Neither calculated nor measured, every value below is a machine-learned model's estimate of what the named method would find. Some random noise has been added.

Density functional theory with ML-predicted HSE06 puts the pair binding strength (energy by which the neutral pair lies below its separate neutral constituents) for the F interstitial adjacent to Zn at an interstitial site in SiGe (F-43m) at 0.7 eV.
If ML-predicted HSE06 is used for a defect pair in germanium with a substitutional Li atom next to an extra Cu atom between lattice sites, the resulting defect-pair binding energy (all species neutral, positive for attraction) is 1.52 eV.
In the case of a vacancy with two Te and one Bi on neighbouring lattice sites in silicon, the total complex binding energy (summed formation energies of the neutral constituents minus that of the neutral cluster) from ML-predicted HSE06 is about 7.71 eV.
For SiGe containing Cr on the Ge sublattice and the Pt-on-Si substitution as nearest neighbours, the pair dissociation energy (energy needed to split the neutral pair into isolated neutral defects) expected from ML-predicted HSE06 is about 0.9 eV.
The ML-predicted HSE06 data give the neutral-interstitial binding energy for a dopant-vacancy complex of composition Bi3V in Si after capturing W at an interstitial site as 1.11 eV.
Question: For a dopant-vacancy complex of composition N3V in Si (Fd-3m) with the Cr_i defect attached, what is the incremental binding energy (separate cluster and interstitial minus the combined complex, all neutral) in ML-predicted HSE06? Answer: about 0.7 eV.
The ML-predicted HSE06 prediction for the defect-pair binding energy (all species neutral, positive for attraction) of interstitial Al paired with the Cu-on-Si substitution at nearest-neighbour distance in silicon is about 3.20 eV.
